Estimates for ideal, clean interfaces

{"formula": "cubic Cs2PtCl6(100) on top of rhombohedral ScAlCO(01-12)", "xc": "ML-r²SCAN+rVV10", "work per unit area to separate the interface into two free surfaces [J/m2]": 0.27}
{"formula": "hexagonal Mg(0001) on top of rhombohedral LaAlO3(01-12)", "xc": "ML-r²SCAN+rVV10", "remark": "this method failed a lab check: work of separation", "work per unit area to separate the interface into two free surfaces [J/m2]": 1.21}
{"formula": "CsCl-type TiTc(111) on top of cubic LuRh2(111)", "xc": "ML-r²SCAN+rVV10", "work per unit area to separate the interface into two free surfaces [J/m2]": 4.54}
{"formula": "hexagonal Ta2AlC(0001) on top of cubic InP(110)", "xc": "ML-r²SCAN+rVV10", "remark": "this method failed a lab check: work of separation", "work per unit area to separate the interface into two free surfaces [J/m2]": 3.01}
{"formula": "tetragonal YSi2(001) on top of tetragonal Ba2ZnN2(001)", "xc": "ML-r²SCAN+rVV10", "remark": "this method failed a lab check: work of separation", "work per unit area to separate the interface into two free surfaces [J/m2]": 1.08}
{"formula": "Ba(110)/SrVO3(110) stack", "xc": "ML-r²SCAN+rVV10", "remark": "this method has passed no lab check, and failed one on pairs that react", "reversible work per unit area to separate the interface into two free surfaces [J/m2]": 1.47}
{"formula": "α-Ta(111) on top of orthorhombic CaZrO3(010)", "xc": "ML-r²SCAN+rVV10", "remark": "this method failed a lab check: work of separation", "work per unit area to separate the interface into two free surfaces [J/m2]": 2.48}
{"formula": "R-3m Sb(0001) on C2/m NbTe2(10-1)", "xc": "ML-r²SCAN+rVV10", "work per unit area to separate the interface into two free surfaces [J/m2]": 0.25}
{"formula": "B32 LiGa(110) on top of AlB2-type ThNi2(0001)", "xc": "ML-r²SCAN+rVV10", "work per unit area to separate the interface into two free surfaces [J/m2]": 2.85}
{"formula": "monoclinic YTaO4(001) on top of monoclinic As2Te3(001)", "xc": "ML-r²SCAN+rVV10", "work per unit area to separate the interface into two free surfaces [J/m2]": 0.41}
{"formula": "cubic TiIr3(110) on top of TiSi2(021) [Cmcm]", "xc": "ML-r²SCAN+rVV10", "work per unit area to separate the interface into two free surfaces [J/m2]": 5.32}
{"formula": "monoclinic Cu6Sn5(100) on top of hexagonal YSi2(11-20)", "xc": "ML-r²SCAN+rVV10", "work per unit area to separate the interface into two free surfaces [J/m2]": 1.39}